Estimates, from a fitted model

Columns: ML-estimated lattice constant a [Å]; ML-estimated melting point [K]
Cd0.98Al0.02Cr2Se3.88 [Fd-3m] | 10.99 1462
Mn2Ga2O7 [Fd-3m, #227] | 9.54 1629
HfIrSb [P-62c, #190] | 6.37 2248
Re3Sb3S11 [Pn-3, #201] | 7.82 1087
LaCu5 [P6/mmm, #191] | 5.106 1240
DyP2Ru3 [P6/mmm, #191] | 5.895 2064
SrH8C2S2N2O4 [P3221, #154] | 8.64 573
SnCl3 [R-3, #148] | 8.02 369